Machine-learning estimates, not calculations

Calculations on orthorhombic CsO (010) on top of monoclinic In₂Ge₂O₇ (010) with estimated r²SCAN+rVV10 yield a work of separation of 1.1 J/m².
With estimated r²SCAN+rVV10, we obtain for Fm-3m K2S(110) on Fm-3m Rb2TeCl6(110) a work of separation of 0.23 J/m².
Calculations on tetragonal Sn (110) on top of rhombohedral Ni₃C (112̄3) with estimated r²SCAN+rVV10 yield a work of separation of 2.8 J/m².
Calculations on body-centered cubic Li (110) on top of L12 Ni₃Si (100) with estimated r²SCAN+rVV10 yield a work of separation of 2.55 J/m².
Calculations on cubic SrHg (100) on top of cubic ZnS (111)A with estimated r²SCAN+rVV10 (remark: this method failed a lab check: work of separation) yield a work of separation of 1.52 J/m².
Calculations on tetragonal PbTiO₃ (100) on top of trigonal MgI₂ (011̄1) with estimated r²SCAN+rVV10 yield a work of separation of 0.72 J/m².
With estimated r²SCAN+rVV10, we obtain for Cu₃Au (111)/TiSi₂ (001) (C54 structure) (remark: this method has passed no lab check, and failed one on pairs that react) a work of separation of 3.07 J/m².
With estimated r²SCAN+rVV10, we obtain for γ-Ni (100) on top of cubic Ir₃Ge₇ (110) a work of separation of 3.75 J/m².
With estimated r²SCAN+rVV10, we obtain for I4/mmm HfH2(101) on P4/mmm SrNb4O6(001) a work of separation of 1.45 J/m².
With estimated r²SCAN+rVV10, we obtain for Pm-3m BaNbO3(100) on Pnnm PtGe2(110) a work of separation of 1.28 J/m².
Calculations on orthorhombic ZrSi (001) on top of trigonal MgBr₂ (0001) with estimated r²SCAN+rVV10 (remark: this method failed a lab check: work of separation) yield a work of separation of 0.34 J/m².
With estimated r²SCAN+rVV10, we obtain for Fm-3m Pt(110) on F-43m CdS(110) (remark: this method failed a lab check: work of separation) a work of separation of 1.87 J/m².
With estimated r²SCAN+rVV10, we obtain for Rh(001) on SnO2(101) (rutile structure) (remark: this method failed a lab check: a work of adhesion's change between two substrates) a work of separation of 2.36 J/m².
With estimated r²SCAN+rVV10, we obtain for orthorhombic Ni₂Si (001) on top of cubic pyrochlore Ca₂Ta₂O₇ (100) (remark: this method failed a lab check: work of separation) a work of separation of 1.05 J/m².
Calculations on Tl (0001)/N-terminated Ta₂N (0001) (ε-Fe2N structure) with estimated r²SCAN+rVV10 (remark: this method has passed no lab check, and failed one on pairs that react) yield a work of separation of 0.95 J/m².
With estimated r²SCAN+rVV10, we obtain for Pm-3m TbMg(100) on Im-3m Nb(100) a work of separation of 2.92 J/m².
Calculations on cubic ZrRh₃ (110) on top of monoclinic Ba₂ZnO₃ (001) with estimated r²SCAN+rVV10 (remark: this method failed a lab check: work of separation) yield a work of separation of 1.71 J/m².
With estimated r²SCAN+rVV10, we obtain for Rh(111) on Pd-ended PdCoO2(0001) (delafossite structure) (remark: this method has passed no lab check, and failed one on pairs that react) a work of separation of 4.67 J/m².
Calculations on P63/mmc Pt2B(0001) on Cc Ga2Se3(010) with estimated r²SCAN+rVV10 (remark: this method failed a lab check: work of separation) yield a work of separation of 1.67 J/m².
With estimated r²SCAN+rVV10, we obtain for tetragonal AuI (001) on top of cubic BP (100) a work of separation of 0.29 J/m².
With estimated r²SCAN+rVV10, we obtain for hexagonal Ti₂InN (0001) on top of tetragonal NbPd₃ (112) a work of separation of 4.7 J/m².
Calculations on Pm-3m SrTiO3(100) on I-4 Cu2ZnSnS4(001) with estimated r²SCAN+rVV10 yield a work of separation of 1.17 J/m².
With estimated r²SCAN+rVV10, we obtain for hexagonal ScTe (101̄0) on top of cubic Ca (111) a work of separation of 0.92 J/m².
With estimated r²SCAN+rVV10, we obtain for hexagonal NbN (101̄0) on top of hexagonal SrAs (101̄0) (remark: this method failed a lab check: work of separation) a work of separation of 1.33 J/m².